Surrogate-model predictions for known or invented materials

Crystal & Symmetry & Functional & Reflectivity at 550 nm [%] \\
\hline
YZr4As12 & Im-3 & ML-r2SCAN & 52.8 \\
Hf3TiSn2C2 & P3m1 & ML-r2SCAN & 47.1 \\
ScNi4Nb6 & I-42m & ML-r2SCAN & 58.5 \\
V5WCo2 & I4/mmm & ML-r2SCAN & 61.8 \\
NbPdSn & R-3m & ML-r2SCAN+rVV10 & 50.8 \\
LaMg2CuAl4 & R-3m & ML-r2SCAN & 63.7 \\
Sc6MgZn5 & Immm & ML-r2SCAN & 50.2 \\
Zr6SbAs & R-3 & ML-r2SCAN & 53.9 \\
Th2Al & I4/mcm & ML-r2SCAN & 74.1 \\
La2Co2Ti & C2/c & ML-r2SCAN & 59.7 \\
V3Cu11Ni2 & Amm2 & ML-r2SCAN & 60.7 \\
NbPd3Au2 & I4/mmm & ML-r2SCAN & 59.8 \\
Sr2CuZn4Si3 & R-3m & ML-r2SCAN & 46.8 \\
Hf2Zr3Cu & P4/mmm & ML-r2SCAN & 58.6 \\
Ir3PtB2 & Pmma & ML-r2SCAN & 55.4 \\
Ni2PdSc & Pmm2 & ML-r2SCAN & 58.0 \\